Please note that all values here are machine-learned estimates of the indicated method's results, not actual calculations or measurements. Some random noise has been added.

If estimated HSE06 is used for the B interstitial adjacent to interstitial Mo in Si, the resulting pair binding energy (energy of the isolated neutral defects minus that of the neutral pair) is 1.6 eV.
According to estimated HSE06, the defect-defect binding energy for Ru at a site normally held by Si and interstitial Al side by side in SiGe, ordered as zinc blende (the real alloy is random) (remark: all defects neutral) equals 2.3 eV.
The entry for interstitial Nb at the junction of amorphous Sc0.8Y0.2O1.5 and Si(001) (remark: an idealized interface; a learned potential made the glass) records the estimated r2SCAN dopant segregation energy (best interface site relative to the semiconductor interior, negative if the interface is preferred) as about -0.4 eV.
We report the estimated HSE06 defect-defect binding energy for the first-neighbour pair formed by Se substituting for Ge and substitutional Au in germanium (remark: all defects neutral) as 1.6 eV.
